To the reader: each result here is what a machine-learned model estimates the named functional would give, not a calculation or measurement. Some random noise has been added.

We consider Au(001) on Fe2P-type Pd2Si(11-21) with H at a coverage of 0.20 ML between them (remark: this method has passed no lab check, and failed one on pairs that react), for which the ML-r2SCAN+rVV10 relaxed work of separation (cost per unit area of detaching the film, with the impurity on the more favourable face) is about 2.4 J/m².
Q: What is the ML-HSE06 neutral-pair binding energy for the first-neighbour pair formed by W substituting for Ge and a single Te atom replacing Ge in germanium? A: 1.3 eV.
Turning to a vacancy decorated with two Sb and two C on adjacent substitutional sites in Si, the ML-HSE06 total complex binding energy (summed formation energies of the neutral constituents minus that of the neutral cluster) amounts to 4.1 eV.
If ML-r2SCAN+rVV10 is used for Cr(110) on ZnO(10-10) (wurtzite structure) with F at an areal density of 12.9 nm^-2 trapped beneath the film (remark: this method failed a lab check: a work of adhesion's change between two substrates), the resulting impurity-modified work of separation is 0.7 J/m2.
We report the ML-r2SCAN interfacial work of separation for CaF2(111) (fluorite structure) coated with Co(0001), with 9.2 O atoms per square nanometre at the boundary (remark: not checked against measurements) as 0.02 J/m2.
Density functional theory with ML-HSE06 puts the pair stabilization energy (energy saved by combining two neutral defects into a neutral complex) for one Ni atom in an interstitial position adjacent to Te at a site normally held by Ge in Ge (Fd-3m) at 0.9 eV.
For the impurity-modified work of separation for the NiAl(110)/γ-LiAlO2-type LiAlO2(100) junction incorporating 0.14 ML of Cl (remark: not checked against measurements), the ML-r2SCAN value is 0.08 J/m2.
Q: What is the ML-r2SCAN relaxed film-substrate work of separation for a film of Ru(0001) on rutile-type SnO2(110) with C at 9.3 atoms per nm² at the interface (remark: not checked against measurements)? A: 1.5 J/m².
As for the V_Sn defect as a nearest neighbour of substitutional Ag on the Sn site in litharge-type SnO, the neutral-pair binding energy (positive when the pair is more stable than its separate neutral parts) with ML-HSE06 comes out at -0.2 eV.
For a monovacancy with four N substituted in its first shell in Si (Fd-3m) after capturing an interstitial Ta atom (remark: all defects neutral), the ML-HSE06 interstitial-to-cluster binding energy is about 0.60 eV.
With the ML-HSE06 functional, the binding energy (separated minus paired, all defects neutral) for the 1NN complex of La at a site normally held by In with the Ge_In substitutional defect in crystalline InGaZnO4, with Ga and Zn ordered in rows works out to 0.23 eV.
ML-HSE06 | SiGe (F-43m) containing a single Pt atom replacing Ge and H at a site normally held by Si as nearest neighbours | binding energy (energy released when two neutral defects form a neutral pair) | 1.6 eV
